Crystal & Space group & Functional & Absorption cross section per particle volume (C_abs/V) for a small sphere immersed in water, 700 to 1350 nm [μm²/μm³] \\
\hline
Ca2Ag3PdGe4 & P-4m2 & ML-r2SCAN & 3.89 \\
LaNiAgSn₂ & P4/nmm & ML-r2SCAN & 7.57 \\
LaYGe₃ & P6₃/mmc & ML-r2SCAN & 5.35 \\
Ca₂AuSi₃Al₄ & C2/m & ML-r2SCAN & 5.30 \\
Ni₁₅CuSn₄ & P4/mmm & ML-r2SCAN & 3.25 \\
Ti₂Y₂Ge₂N & Pmm2 & ML-r2SCAN & 5.89 \\
Y₆Zr₃Pd₄Pt₂ & P4/mbm & ML-r2SCAN & 5.51 \\
Sr₅MgZn₄ & P4/mmm & ML-r2SCAN & 7.85 \\
Co₃Si₃Ir₅Os₇ & I4mm & ML-r2SCAN & 2.93 \\
Sr₈Cu₃Al₄N₅ & Immm & ML-r2SCAN & 7.66 \\
SrSn2B2C & I4/mmm & ML-r2SCAN & 6.37 \\
Ti12Al15Zn10Cr8Cu10 & P-4m2 & ML-r2SCAN & 3.90 \\
KPd₄Se₂ & Cmmm & ML-r2SCAN & 9.0 \\
Y2Co2In & Cmmm & ML-r2SCAN & 5.63 \\
YBi₂Cu₂O₄Te₂ & I4/mmm & ML-r2SCAN & 9.9 \\
InIrAl₂ & Pnma & ML-r2SCAN & 4.85 \\
BaIn4Sn3 & P4/mmm & ML-r2SCAN & 3.67 \\
MoIrAl₃ & P-3m1 & ML-r2SCAN & 6.71 \\
LaPdPt & Imma & ML-r2SCAN & 4.09 \\
NaLi₇Mg₂₄Cu₄ & Cmcm & ML-r2SCAN & 1.91 \\
SrAg₅ & P4/mmm & ML-r2SCAN & 3.41 \\
AlTi₃S₆ & P-1 & ML-r2SCAN & 6.56 \\
KCu₄S₃ & P4/mmm & ML-r2SCAN & 8.6 \\
Ti₃Rh₄Au & R-3m & ML-r2SCAN & 4.44 \\
Ir₈GaGe₂ & P2/m & ML-r2SCAN & 3.34 \\
La₁₅Zn₁₂Cu₂Ir₉ & C222 & ML-r2SCAN & 5.33 \\
Ca₄La₃Ga₅Ir₅ & P4₂/mmc & ML-r2SCAN & 5.28 \\
Pd₁₅Cu₄Ga & P4/mmm & ML-r2SCAN & 3.58 \\
La₂Au₆Ge & Fm-3m & ML-r2SCAN & 5.10 \\
Sr₄Ca₂Mg₃Ge₃ & Fm-3m & ML-r2SCAN & 5.53 \\
Lu₂In₆NiSn₉Au & P4/nmm & ML-r2SCAN & 2.31 \\
Bi₂NiHo & C2/c & ML-r2SCAN & 5.67 \\